Within ML-DFT-r2SCAN, Y₂SiO₅ in Pnnm is found to have an isochoric specific heat at 298 K of 0.507 J/(g K).
Within ML-DFT-r2SCAN, In₇GeIrO₈ in P1̄ is found to have an isochoric specific heat at 298 K of 0.296 J/(g K).
Within ML-DFT-r2SCAN, BiSc₇Se₁₂ in C2/m is found to have an isochoric specific heat at 298 K of 0.322 J/(g K).
Within ML-r2SCAN+U, Ca₁₁In₆SiO₂₂ in P2₁ is found to have an isochoric specific heat at 298 K of 0.532 J/(g K).
Within ML-DFT-r2SCAN, Na₆CrF₁₂ in R3̄ is found to have an isochoric specific heat at 298 K of 0.97 J/(g K).
Within ML-DFT-r2SCAN, Sc6Ga4SiS13 in P4/mmm is found to have an isochoric specific heat at 298 K of 0.545 J/(g K).
ZnCd₂S₃ in Fdd2 was studied in ML-DFT-r2SCAN, where its isochoric specific heat at 298 K equals 0.356 J/(g K).
NaLiY2O4 in P1 was studied in ML-DFT-r2SCAN, where its isochoric specific heat at 298 K equals 0.608 J/(g K).
Within ML-r2SCAN+U, Ba₄Nb₂VCo₂O₁₃ in P1 is found to have an isochoric specific heat at 298 K of 0.403 J/(g K).
Within ML-r2SCAN+rVV10, P₂O₃F₄ in Pcca is found to have an isochoric specific heat at 298 K of 0.779 J/(g K).
CuC₁₀P₄H₄S₄Cl₂ in P1̄ was studied in ML-r2SCAN+rVV10, where its isochoric specific heat at 298 K equals 0.700 J/(g K).
Within ML-DFT-r2SCAN, SrGe₃ in P6₃/mmc is found to have an isochoric specific heat at 298 K of 0.310 J/(g K).
Sc₁₂Ni₆Bi in R3̄ was studied in ML-r2SCAN+rVV10, where its isochoric specific heat at 298 K equals 0.403 J/(g K).
Within ML-r2SCAN+rVV10, C12H12NiCl2N2O2 in P-1 is found to have an isochoric specific heat at 298 K of 0.895 J/(g K).
Within ML-r2SCAN+rVV10, C12H12CdCl2N2O2 in P-1 is found to have an isochoric specific heat at 298 K of 0.771 J/(g K).
Within ML-r2SCAN+rVV10, MgGe3Te2O2 in Amm2 is found to have an isochoric specific heat at 298 K of 0.346 J/(g K).